A fitted model's guesses for real and hypothetical materials (not calculations):

crystal; functional; remark; result
Ta₀.₈₆Sc₀.₁₄Ox glass; ML-HSE06; a learned potential made the glass; estimated gap with tail states 4.58 eV
Tl(0001) on BaO-ended BaZrO3(001) (cubic perovskite structure); ML-r²SCAN+rVV10 with HSE06 band edges; -; electron barrier 1.87 eV